Machine-learning estimates

Ti-ended PbTiO3(100) (tetragonal perovskite structure) covered by In(101) by ML-r2SCAN+rVV10 (remark: this method failed a lab check) -> interface separation energy 0.69 J/m²
SrHfO3(001) (orthorhombic perovskite structure) covered by Al(111) by ML-r2SCAN+rVV10 (remark: this method failed a lab check) -> interface separation energy 1.28 J/m²
LaAlO3(11−20) (rhombohedral perovskite structure) covered by Tl(0001) by ML-r2SCAN+rVV10 (remark: this method failed a lab check) -> interface separation energy 0.54 J/m²
Re-ended ReB2(0001) (rhenium diboride structure) covered by Cu(111) by ML-r2SCAN+rVV10 (remark: this method failed a lab check) -> interface separation energy 4.06 J/m²
Li2O(111) (antifluorite structure) covered by Bi(0001) by ML-r2SCAN+rVV10 (remark: this method failed a lab check) -> interface separation energy 0.27 J/m²
Li2CO3(001) (zabuyelite structure) covered by Sc(0001) by ML-r2SCAN+rVV10 (remark: this method failed a lab check) -> interface separation energy 0.95 J/m²
BaF2(110) (fluorite structure) covered by Pt3Sn(111) by ML-r2SCAN+rVV10 (remark: this method failed a lab check) -> interface separation energy 0.48 J/m²
VSi2(11−21) (C40 structure) covered by V(110) by ML-r2SCAN+rVV10 (remark: this method failed a lab check) -> interface separation energy 4.76 J/m²
Sn-ended CaSnO3(010) (orthorhombic perovskite structure) covered by RuAl(110) by ML-r2SCAN+rVV10 (remark: this method failed a lab check) -> interface separation energy 2.28 J/m²
TaN(001) (rock salt structure) covered by Fe(110) by ML-r2SCAN+rVV10 (remark: this method failed a lab check) -> interface separation energy 3.48 J/m²
Si2N2O(010) (sinoite structure) covered by Al(001) by ML-r2SCAN+rVV10 (remark: this method failed a lab check) -> interface separation energy 1.89 J/m²
ZrSi2(111) (C49 structure) covered by Bi(0001) by ML-r2SCAN+rVV10 (remark: this method failed a lab check) -> interface separation energy 0.68 J/m²
NbB(010) (CrB structure) covered by Ta(110) by ML-r2SCAN+rVV10 (remark: this method failed a lab check) -> interface separation energy 4.81 J/m²
CoO-ended PtCoO2(01−11) (delafossite structure) covered by NiAl(110) by ML-r2SCAN+rVV10 (remark: this method failed a lab check) -> interface separation energy 2.68 J/m²
Sb(0001) on ScPO4(100) (zircon structure) by ML-r2SCAN+rVV10 (remark: this method failed a lab check) -> interface separation energy 0.29 J/m²
Ta-ended TaN(10−12) (tungsten carbide structure) covered by Cd(0001) by ML-r2SCAN+rVV10 (remark: this method failed a lab check) -> interface separation energy 2.52 J/m²
Pt(001) on ZrSiO4(100) (zircon structure) by ML-r2SCAN+rVV10 (remark: this method failed a lab check) -> interface separation energy 1.07 J/m²
ZrO2(001) (baddeleyite structure) covered by Mo(110) by ML-r2SCAN+rVV10 (remark: this method failed a lab check) -> interface separation energy 2.19 J/m²
MoSi2(101) (molybdenum disilicide structure) covered by Ag(111) by ML-r2SCAN+rVV10 (remark: this method failed a lab check) -> interface separation energy 2.39 J/m²
WSi2(101) (molybdenum disilicide structure) covered by Fe(110) by ML-r2SCAN+rVV10 (remark: this method failed a lab check) -> interface separation energy 4.23 J/m²
Cu(001) on Y-ended YB2(11−21) (aluminium diboride structure) by ML-r2SCAN+rVV10 (remark: this method failed a lab check) -> interface separation energy 2.56 J/m²
B-ended Mo2B(001) (CuAl2 structure) covered by Pb(111) by ML-r2SCAN+rVV10 (remark: this method failed a lab check) -> interface separation energy 1.58 J/m²
PdSi(011) (MnP structure) covered by Be(0001) by ML-r2SCAN+rVV10 (remark: this method failed a lab check) -> interface separation energy 2.35 J/m²
TiO2(110) (brookite structure) covered by CuZn(110) by ML-r2SCAN+rVV10 (remark: this method failed a lab check) -> interface separation energy 0.74 J/m²